Machine-learning estimates, not calculations

| Compound | Theory | Remark | Separation work [J/m2] |
|---|---|---|---|
| Im-3m Fe(110) on R-3m CuInO2(01-12) | ML-estimated r2SCAN+rVV10 | this method failed a lab check: work of separation | 2.2 |